Si0.67Ge0.19Mg0.14O1.86 glass
functional: ML-r2SCAN+rVV10
remark: a learned potential made the glass
formation energy relative to the pure elements: -2.7 eV/atom

InP/Al0.125Ga0.875Sb on ZnTe(001)
functional: ML-HSE06+SOC
remark: this method failed a lab check
CBO (second layer relative to the first layer): 0.6 eV

trigonal AuScP2S6 (P-31c)
functional: ML-r2SCAN and r2SCAN+rVV10
ion-clamped dielectric constant: 6.3

silicon lanthanum oxynitride glass (Si0.74La0.26O1.552N0.212)
functional: ML-r2SCAN
remark: a learned potential made the glass
predicted energy gap including band tails: 3.7 eV

triclinic BiClF8 (P-1)
functional: ML-r2SCAN+rVV10
effective mass of holes: 22 mₑ

orthorhombic Ca6RuN5 (Cmcm), Ru_i
functional: ML-HSE06
remark: further charges may be stable
ε(+/0) − E_v: 1.0 eV

silicon yttrium oxynitride glass (Si0.73Y0.27O1.524N0.228)
functional: ML-HSE06
remark: a learned potential made the glass
predicted energy gap including band tails: 5.0 eV

Sn(100) coating on WO3(010)
functional: ML-r2SCAN+rVV10
remark: this method failed a lab check
separation work: 0.5 J/m^2

trigonal Hf9SnSe16(10-10) (P-3m1)
functional: ML-r2SCAN
work function Φ: 4.4 eV

Pm-3n Nb3Sn(110) on I4/mmm La2O2Te(103), fit 2
functional: ML-r2SCAN+rVV10 with HSE06 band edges
remark: this method failed a lab check
n-SBH: 0.8 eV

Hf3Al3C5(0001) on top of TbTe(100)
functional: ML-r2SCAN+rVV10
remark: this method failed a lab check
ideal work of separation (W_sep): 1.5 J/m^2

monoclinic Na3SiTe3 (P2_1/c), O_i
functional: an ML model of the study of a defect (r2SCAN+rVV10, against HSE06's band edges)
remark: further charges may be stable
energy of formation of the defect with the Fermi energy at the gap centre, in the growth limit that favours it: 1.7 eV

BiAl4Sb3O16 (P-1), carriers: electrons
functional: ML-HSE06 with spin-orbit coupling where it matters, over all directions
effective mass of electrons: 0.4 mₑ

Mn dissolved in Al at 650 K
functional: ML-r2SCAN
grain boundary segregation free energy: -0.1 eV

Ti2Ta3Pu3N (P3m1)
functional: ML-r2SCAN
elastic shear modulus: 61 GPa

monoclinic Na4GaAl2Si3O12I(010) (Cc)
functional: ML-r2SCAN
E_vac − E_VBM: 5.6 eV